According to ML-r2SCAN+rVV10, amorphous Al₀.₅₂Zr₀.₃₇Hf₀.₁₁O₁.₂₄N₀.₃₃ (remark: a learned potential made the glass) has a Young's modulus E of 154 GPa.
According to ML-DFT-r2SCAN, La₃Mg₄Sc₃InSn₃ [Amm2, no. 38] has a predicted band gap of 0.00 eV.
According to ML-DFT-PBEsol, the (110) surface of YFe5 [F-43m] has a work function of 3.79 eV.
According to ML-HSE06+SOC, MgS0.4375Te0.5625/Al0.125Ga0.875Sb on InP(001) (remark: this method failed a lab check) has a conduction band offset ΔEc (positive if lower in the first layer) of -0.27 eV.